Sr2Hf3Zr6Zn9Rh3 in P-6m2 by ML-DFT (r2SCAN) -> bulk modulus K 92 GPa
(0001) BaGa2As2O7 surface in R32 by ML-DFT (r2SCAN) -> ionisation energy 4.61 eV
VN (vanadium(III) nitride) in P63/mmc by ML-DFT-PBEsol -> resistivity ρ at 300 K 20.2 μΩ cm
crystalline Hf3NbC4 electrode on amorphous Al2O3 by ML-DFT (r2SCAN) (remark: a learned potential made the glass) -> unrelaxed work of adhesion 1.36 J/m²
In5P3Te3 in P2221 by ML-r2SCAN+rVV10 -> hole eff. mass 0.60 m0
SrCu2O3 in Cmce by ML-r2SCAN+U -> formation energy per atom -1.57 eV per atom
Hf3Zr3Pd2N2 in R3m by ML-optB86b-vdW -> formation energy per atom -1.10 eV per atom
(101) Pt7ZnSi2 surface in I4/mmm by ML-DFT (r2SCAN) -> WF 4.95 eV
Ni88Ta6B6 metallic glass by ML-DFT (r2SCAN) (remark: a learned potential made the glass) -> formation energy 0.02 eV per atom
1L-WS2–amorphous Nb0.9Ta0.1O2.5 interface by ML-r2SCAN with hybrid band edges (remark: a learned potential made the glass; this method failed a lab check) -> electron injection barrier -0.07 eV
cubic Cr(100)/tetragonal Cr5B3(001) by ML-r2SCAN+rVV10 (remark: this method failed a lab check) -> W_sep 5.62 J/m²
face-centered cubic elemental magnesium, dilute Ru dopant by ML-DFT (r2SCAN) -> solution energy relative to the elemental solute 0.08 eV
P63/mmc Mg(10-10) on Fm-3m TiC(100) by ML-r2SCAN+rVV10 (remark: this method failed a lab check) -> W_sep 1.76 J/m²
RhPt in P42/mmc, neutral Pt vacancy, Pt-rich by ML-DFT (r2SCAN) -> defect formation energy 1.40 eV
P-doped Ni at 550 K by ML-DFT (r2SCAN) -> free energy of grain boundary segregation -1.05 eV
Sr4Zn2Ni3RhO12 in P-1 by ML-r2SCAN+U -> shear modulus μ 58 GPa
Ba3MgMn2Ti2O12 in Cmm2 by ML-r2SCAN+U -> formation energy per atom -2.90 eV per atom
CsZnP in P63/mmc, Va_{P} center by ML-DD-RSH-CAM (remark: further charges may be stable) -> (+/0) CTL above the VBM 1.37 eV
Sc2PbAs2 in Pnma by ML-r2SCAN+rVV10 -> shear modulus μ 35.1 GPa
(001) Ba5Y5Al3Ni2 surface in P4/mmm by ML-DFT (r2SCAN) -> WF 2.20 eV
(100) MnCu8 surface in I4/mmm by ML-DFT (r2SCAN) -> WF 4.34 eV
Hf4C2TeS in P-6m2 by ML-r2SCAN+rVV10 -> shear modulus μ 120 GPa
AuSb2 on an AlGaN2(0001) substrate by ML-DFT (r2SCAN) -> areal energy density of the interface 1.48 J/m²
(111) Mg4Ni7Ge6 surface in Im-3m by ML-RPBE -> E_ads of OH (RPBE) -0.56 eV
Sc3Ni8Sn in R3m, (0001) surface by ML-DFT (r2SCAN) -> surface energy per unit area 1.69 J/m²
Na4SnMo4·14H2O in C2 by ML-r2SCAN+rVV10 -> hole eff. mass 19.9 m0
CdO (cadmium monoxide) in P63mc, (11-20) surface plane, from the bulk band edges by ML-hybrid DFT (HSE06) -> ionisation energy 6.49 eV
Ti5Ge3 on a diamond(100) substrate by ML-r2SCAN with HSE06 band edges (remark: this method failed a lab check) -> Schottky barrier Φ_n 3.84 eV
2L-Sr2CuO2Br2 by ML-r2SCAN+rVV10 (remark: this method failed a lab check) -> work of separation W_sep 0.297 J/m²
tetragonal YSi2(001)/hexagonal YSF(0001) by ML-r2SCAN+rVV10 with HSE06 band edges (remark: this method failed a lab check) -> Schottky barrier Φ_n 0.84 eV
LuB2 on a SiGe(100) substrate by ML-r2SCAN with HSE06 band edges (remark: this method failed a lab check) -> Schottky barrier Φ_n 0.48 eV
RhSbO4 in I41/a by ML-DFT (r2SCAN) -> estimated bandgap 0.59 eV